At the ML-r²SCAN with hybrid band edges level, the a-La₂O₃–GaN interface (remark: a learned potential made the glass; this method failed a lab check) shows an electron barrier of 1.66 eV.

According to ML-r²SCAN with hybrid band edges, amorphous Hf0.9Tm0.1O1.95 on Si (remark: a learned potential made the glass; this method failed a lab check; 4f levels left out) has an electron barrier of 1.55 eV.

According to ML-r²SCAN with hybrid band edges, amorphous Ta0.6Al0.4Te1.8N0.2 on GaN (remark: a learned potential made the glass; this method failed a lab check) has an electron barrier of 0.92 eV.

According to ML-r²SCAN with hybrid band edges, the a-Nb₂O₅–MoSe₂ monolayer interface (remark: a learned potential made the glass; this method failed a lab check) has an electron barrier of -0.14 eV.

According to ML-r²SCAN with hybrid band edges, the a-P₂Ti₂O₉–WSe₂ monolayer interface (remark: a learned potential made the glass; this method failed a lab check) has an electron barrier of -0.14 eV.

According to ML-r²SCAN with hybrid band edges, amorphous Y1O0.91N0.39 on GaSb (remark: a learned potential made the glass; this method failed a lab check) has an electron barrier of 1.39 eV.

At the ML-r²SCAN with hybrid band edges level, the a-Si₂Ta₂O₉–Si₃Ge interface (remark: a learned potential made the glass; this method failed a lab check) shows an electron barrier of 1.23 eV.

At the ML-r²SCAN with hybrid band edges level, amorphous Hf0.9Nd0.1O1.95 on Si (remark: a learned potential made the glass; this method failed a lab check; 4f levels left out) shows an electron barrier of 1.58 eV.

According to ML-r²SCAN with hybrid band edges, amorphous La0.7P0.3O1.8 on InAs (remark: a learned potential made the glass; this method failed a lab check) has an electron barrier of 4.10 eV.

According to ML-r²SCAN with hybrid band edges, the a-Ta₀.₉Sc₀.₁O₂.₄–WSe₂ monolayer interface (remark: a learned potential made the glass; this method failed a lab check) has an electron barrier of 0.35 eV.

At the ML-r²SCAN with hybrid band edges level, the a-GeSiO₄–In₂AsP interface (remark: a learned potential made the glass; this method failed a lab check) shows an electron barrier of 3.13 eV.

According to ML-r²SCAN with hybrid band edges, the a-Hf₀.₉Ho₀.₁O₁.₉₅–Ge interface (remark: a learned potential made the glass; this method failed a lab check; 4f levels left out) has an electron barrier of 2.72 eV.

According to ML-r²SCAN with hybrid band edges, the a-Al₀.₅Y₀.₅O₁.₂₉N₀.₁₄–InGaAs₂ interface (remark: a learned potential made the glass; this method failed a lab check) has an electron barrier of 2.75 eV.

According to ML-r²SCAN with hybrid band edges, amorphous Zr0.6Al0.4O1.8 on InAs (remark: a learned potential made the glass; this method failed a lab check) has an electron barrier of 3.21 eV.

At the ML-r²SCAN with hybrid band edges level, the a-Ta₀.₉Sm₀.₁O₂.₄–GaN interface (remark: a learned potential made the glass; this method failed a lab check; 4f levels left out) shows an electron barrier of 1.34 eV.

At the ML-r²SCAN with hybrid band edges level, amorphous Sr0.6Ta0.4O1.6 on monolayer WS2 (remark: a learned potential made the glass; this method failed a lab check) shows an electron barrier of 3.11 eV.

According to ML-r²SCAN with hybrid band edges, the a-Nb₀.₅Zr₀.₅O₁.₆₄N₀.₄₁–InAs interface (remark: a learned potential made the glass; this method failed a lab check) has an electron barrier of 1.80 eV.

At the ML-r²SCAN with hybrid band edges level, the a-CaTiO₃–InGaSb₂ interface (remark: a learned potential made the glass; this method failed a lab check) shows an electron barrier of 2.43 eV.

At the ML-r²SCAN with hybrid band edges level, the a-TaO₂.₁₄N₀.₂₄–Si interface (remark: a learned potential made the glass; this method failed a lab check) shows an electron barrier of 0.48 eV.

According to ML-r²SCAN with hybrid band edges, amorphous Zr0.9Tm0.1O1.67N0.19 on GaN (remark: a learned potential made the glass; this method failed a lab check; 4f levels left out) has an electron barrier of 1.08 eV.

At the ML-r²SCAN with hybrid band edges level, the a-Zr₀.₉La₀.₁O₁.₁₉N₀.₅₁–4H-SiC interface (remark: a learned potential made the glass; this method failed a lab check) shows an electron barrier of -0.31 eV.

At the ML-r²SCAN with hybrid band edges level, the a-Ta₀.₉Al₀.₁O₂.₄–MoS₂ monolayer interface (remark: a learned potential made the glass; this method failed a lab check) shows an electron barrier of 1.15 eV.

According to ML-r²SCAN with hybrid band edges, the a-Ga₀.₇La₀.₃O₁.₀₉N₀.₂₇–GaN interface (remark: a learned potential made the glass; this method failed a lab check) has an electron barrier of 0.81 eV.

According to ML-r²SCAN with hybrid band edges, the a-Zr₀.₈Y₀.₂O₁.₉–WS₂ monolayer interface (remark: a learned potential made the glass; this method failed a lab check) has an electron barrier of 1.82 eV.

According to ML-r²SCAN with hybrid band edges, the a-Al₀.₆Y₀.₄O₁.₅–WS₂ monolayer interface (remark: a learned potential made the glass; this method failed a lab check) has an electron barrier of 2.54 eV.

At the ML-r²SCAN with hybrid band edges level, the a-Si₀.₈Ca₀.₂O₁.₈–GaN interface (remark: a learned potential made the glass; this method failed a lab check) shows an electron barrier of 3.57 eV.

According to ML-r²SCAN with hybrid band edges, amorphous Hf0.7Sm0.3O1.85 on GaN (remark: a learned potential made the glass; this method failed a lab check; 4f levels left out) has an electron barrier of 1.76 eV.

According to ML-r²SCAN with hybrid band edges, the a-Sc₀.₇Mg₀.₃O₀.₈₂N₀.₃₅–Ge interface (remark: a learned potential made the glass; this method failed a lab check) has an electron barrier of 2.06 eV.

At the ML-r²SCAN with hybrid band edges level, amorphous Hf0.9Si0.1O2 on GaN (remark: a learned potential made the glass; this method failed a lab check) shows an electron barrier of 2.10 eV.

At the ML-r²SCAN with hybrid band edges level, amorphous Ti0.9Nb0.1O1.49N0.37 on InGaAs2 (remark: a learned potential made the glass; this method failed a lab check) shows an electron barrier of 1.12 eV.

At the ML-r²SCAN with hybrid band edges level, the a-La₀.₅Dy₀.₅O₁.₀₉N₀.₂₇–4H-SiC interface (remark: a learned potential made the glass; this method failed a lab check; 4f levels left out) shows an electron barrier of -0.18 eV.

According to ML-r²SCAN with hybrid band edges, the a-Ca₀.₇Al₀.₃O₁.₁₅–GaAs interface (remark: a learned potential made the glass; this method failed a lab check) has an electron barrier of 1.81 eV.